Machine-learning estimates, not calculations

[estimated r2SCAN+rVV10] cubic YIr2(111)/antifluorite Rh2P(111) interface: W_sep = 3.09 J m⁻²
[estimated r2SCAN+rVV10] P63/mmc AuSn(10-10) on I4/mcm Cr5B3(001): W_sep = 3.04 J m⁻²
[estimated r2SCAN+rVV10] fcc Pt(111)/cubic PbSe(111) interface (remark: this method failed a lab check: work of separation): W_sep = 1.09 J m⁻²
[estimated r2SCAN+rVV10] I-42d CuAlS2(110) on F-43m TiNiSn(110): W_sep = 1.62 J m⁻²